{"compound": "Ti2Mn2NbInCoW", "space_group": "No. 99", "method": "ML-DFT (r2SCAN)", "maximum Drude plasma frequency [eV]": 3.21}
{"compound": "CaCrMnP2", "space_group": "No. 119", "method": "ML-DFT (r2SCAN)", "maximum Drude plasma frequency [eV]": 2.55}
{"compound": "Tc3SiC", "space_group": "Cmcm", "method": "ML-DFT (r2SCAN)", "maximum Drude plasma frequency [eV]": 4.72}
{"compound": "Y6Sc10Ga10IrO", "space_group": "No. 160", "method": "ML-DFT (r2SCAN)", "maximum Drude plasma frequency [eV]": 1.42}
{"compound": "La5Sn3Br", "space_group": "No. 193", "method": "ML-DFT (r2SCAN)", "maximum Drude plasma frequency [eV]": 1.69}
{"compound": "Ag5Al4", "space_group": "No. 12", "method": "ML-DFT (r2SCAN)", "maximum Drude plasma frequency [eV]": 6.92}
{"compound": "IrPtSi2", "space_group": "Pmc21", "method": "ML-DFT (r2SCAN)", "maximum Drude plasma frequency [eV]": 5.33}
{"compound": "Pd5Pt4Al4", "space_group": "No. 87", "method": "ML-DFT (r2SCAN)", "maximum Drude plasma frequency [eV]": 4.72}
{"compound": "Ca3Zn2NiGePt17", "space_group": "No. 123", "method": "ML-DFT (r2SCAN)", "maximum Drude plasma frequency [eV]": 3.91}
{"compound": "Zr4NbRh3", "space_group": "No. 123", "method": "ML-DFT (r2SCAN)", "maximum Drude plasma frequency [eV]": 4.97}
{"compound": "La4Y4Si3SbSe4", "space_group": "No. 166", "method": "ML-r2SCAN+rVV10", "maximum Drude plasma frequency [eV]": 2.87}
{"compound": "Ca2Ge3Bi4Pt3", "space_group": "No. 107", "method": "ML-r2SCAN+rVV10", "maximum Drude plasma frequency [eV]": 3.85}
{"compound": "Ge2NiAl3", "space_group": "No. 123", "method": "ML-DFT (r2SCAN)", "maximum Drude plasma frequency [eV]": 7.77}
{"compound": "TiAlCu2SbSe7", "space_group": "C2/m", "method": "ML-r2SCAN+rVV10", "maximum Drude plasma frequency [eV]": 1.29}
{"compound": "Sc2Co5Zn5", "space_group": "No. 47", "method": "ML-DFT (r2SCAN)", "maximum Drude plasma frequency [eV]": 4.47}
{"compound": "Sc5Rh2", "space_group": "Ibam", "method": "ML-DFT (r2SCAN)", "maximum Drude plasma frequency [eV]": 2.37}